We used a machine-learned model to estimate what the named method would give for every value below; these are not calculations or measurements. Some random noise has been added.

Checked the ML-HSE06 hybrid DFT attachment energy (one extra neutral interstitial joining a neutral cluster, positive if bound) for the dopant-decorated vacancy N4V in Si-I after capturing the Ti_i defect and got 0.6 eV.
ML-r2SCAN+rVV10 relaxed interfacial work of separation for Au (111) on O-terminated PtCoO2 (0001) (delafossite structure) with 2.1e14 F atoms per square centimetre trapped beneath the film (remark: this method has passed no lab check, and failed one on pairs that react): 0.84 J m⁻².
The ML-r2SCAN meta-GGA value of the segregation energy (minimum dopant energy over interface sites minus its energy within the semiconductor) for a single Al atom replacing Si at the interface of Gd (hcp) on Si (001) (remark: an idealized interface) is -1.2 eV.
ML-r2SCAN+rVV10 puts the relaxed adhesion energy (work per area to split the interface, minimized over which surface keeps the impurity) for a layer of Al (111) on a substrate of HfSi2 (111) (C49 structure) with Zr at an areal density of 13.2 nm^-2 sandwiched between them (remark: this method has passed no lab check, and failed one on pairs that react) at 3.4 J m⁻².
Evaluating the relaxed separation work for Bi (0001) deposited over 1.33 ML of H on TaN (10-10) (tungsten carbide structure) (remark: not checked against measurements) with ML-r2SCAN meta-GGA gives about 0.1 J m⁻².
Here the complex binding energy (positive if bound) for neutral pair from neutral constituents for a complex of an aluminum-for-cerium substitution and an interstitial carbon atom in ceria (CeO2) is given by ML-HSE06 hybrid DFT as 2.8 eV.
Method: ML-HSE06 hybrid DFT; property: pair binding energy (neutral pair from neutral constituents, energy released on pairing); structure: the Sn–Sc complex (Sn_Y–Sc_i) in cubic Y2O3; value: about 1.5 eV.
When Zn on a host lattice site at an interface site in the Er3Si5 (AlB2 type with ordered vacancies)/Si (110) stack (remark: an idealized interface) is treated with ML-r2SCAN meta-GGA, the dopant segregation energy (best interface site relative to the semiconductor interior, negative if the interface is preferred) is -2.1 eV.
As for a Ru(Si)-Pd(i) pair in Si, the pair binding energy (neutral defects, > 0 is attractive) with ML-HSE06 hybrid DFT comes out at 1.6 eV.
Property: segregation energy; system: interstitial Nb in the interfacial region of ZrOs (relaxed from COD 1523503)/Si (001) (remark: an idealized interface); ML-r2SCAN meta-GGA value: -1.97 eV.
Modelling substitutional B at the junction of YTe (relaxed from COD 9008769) and SiGe (110) (remark: an idealized interface) with ML-r2SCAN meta-GGA, one finds that the segregation energy is 0.0 eV.
The ML-r2SCAN meta-GGA result for the segregation energy per dopant atom of the Co interstitial at the interface that Si (110) forms with CuTe (remark: an idealized interface) is -1.5 eV.
The short answer is that the ML-r2SCAN meta-GGA interface segregation energy for Te occupying one Si site at the interface that Si (110) forms with IrGa (remark: an idealized interface) is about -1.55 eV.
When Zr on Si's site next to interstitial H in diamond cubic Si (Fd-3m) is treated with ML-HSE06 hybrid DFT, the binding energy of the complex (neutral defects, > 0 is attractive) is 1.4 eV.
This section concerns a copper substitutional adjacent to an iron interstitial in diamond cubic silicon, whose pairing energy (energy cost of separating the pair) for neutral pair from neutral constituents in ML-HSE06 hybrid DFT is 1.6 eV.
System: Ni (111) bonded to Y2SiO5 (-111) (X2 oxyorthosilicate structure) with Cl impurities at 5.3e14 cm⁻² in between (remark: this method failed a lab check: a work of adhesion's change between two substrates); functional: ML-r2SCAN+rVV10; relaxed work of adhesion: 0.5 J m⁻².
Evaluating the segregation energy per atom (most stable interface position minus a position inside the semiconductor) for interstitial Hf at the boundary between Si (001) and a film of Yb (remark: an idealized interface) with ML-r2SCAN meta-GGA gives -1.1 eV.
If you need the bulk-to-interface transfer energy (dopant energy at the best interface site minus that in the semiconductor) for Hf at an interstitial site sitting between the a-SiO1.22N0.52 film and the Si (001) surface (remark: an idealized interface; a learned potential made the glass), ML-r2SCAN meta-GGA gives -1.4 eV.
